ML-r2SCAN predicts that the (11-21) surface of KTaTeO6 [P-31c] has a surface energy per unit area of 0.7 J m⁻². ML-r2SCAN predicts that the (0001) surface of EuTi3C2N2 [R-3m] has a surface energy per unit area of 1.9 J m⁻². ML-r2SCAN gives the (110) surface of La2Y10Mn3Nb6Ag [Pm] a surface energy per unit area of 1.2 J m⁻². ML-r2SCAN+rVV10 predicts that the (130) surface of Sr16GaBi28Pt7Rh21 [Cmcm] has a surface energy per unit area of 1.0 J m⁻². ML-r2SCAN predicts that the (01-12) surface of Cu1 Mn1 O3 [R-3] has a surface energy per unit area of 1.1 J m⁻². ML-r2SCAN predicts that the (010) surface of PdPtAuTe4 [Imma] has a surface energy per unit area of 0.3 J m⁻². ML-r2SCAN gives the (10-11) surface of Cs12CuNiGe4 [R-3m] a surface energy per unit area of 0.1 J m⁻². ML-r2SCAN+rVV10 gives the (001) surface of Na4InGa3Sn2As14 [Pm] a surface energy per unit area of 0.5 J m⁻². ML-r2SCAN+rVV10 predicts that the (0001) surface of Ga2 Ge1 Te2 [P3m1] has a surface energy per unit area of 0.1 J m⁻². ML-r2SCAN+rVV10 gives the (01-18) surface of S1 Sb2 Te2 [R-3m] a surface energy per unit area of 0.3 J m⁻². ML-r2SCAN predicts that the (001) surface of C1 Ge2 La2 Mn2 [C2/m] has a surface energy per unit area of 1.0 J m⁻². ML-r2SCAN+rVV10 gives the (001) surface of C2 Cr3 K4 Ta1 [C2/m] a surface energy per unit area of 0.2 J m⁻². ML-r2SCAN gives the (20-25) surface of Hf7B6 [R-3m] a surface energy per unit area of 2.5 J m⁻². ML-r2SCAN gives the (001) surface of Cu1 P1 Pd19 Te2 [Pm] a surface energy per unit area of 1.2 J m⁻². ML-r2SCAN gives the (100) surface of Ag1 Hg1 O7 Ru2 [Imma] a surface energy per unit area of 0.9 J m⁻². ML-r2SCAN gives the (103) surface of Y5NiIr4 [P4/mmm] a surface energy per unit area of 1.5 J m⁻². ML-r2SCAN predicts that the (11-1) surface of Ni2HfAl [P1] has a surface energy per unit area of 2.2 J m⁻². ML-r2SCAN predicts that the (40-1) surface of B4 K2 Mg5 N8 [C2/c] has a surface energy per unit area of 0.9 J m⁻². ML-r2SCAN predicts that the (11-20) surface of Ba2 Cs2 O4 Sr1 [R3m] has a surface energy per unit area of 0.4 J m⁻². ML-r2SCAN+rVV10 gives the (102) surface of Be2 Cu1 In1 Se4 [I-42m] a surface energy per unit area of 0.6 J m⁻². ML-r2SCAN+rVV10 gives the (111) surface of Cl6 K1 Lu1 Rb2 [Fm-3m] a surface energy per unit area of 0.3 J m⁻². ML-r2SCAN predicts that the (10-12) surface of La1 Zr3 [P6_3/mmc] has a surface energy per unit area of 1.3 J m⁻². ML-r2SCAN gives the (110) surface of In8 Sn1 [Cmcm] a surface energy per unit area of 0.4 J m⁻². ML-r2SCAN predicts that the (01-12) surface of Ga6 Gd1 Sn4 [R-3m] has a surface energy per unit area of 0.5 J m⁻².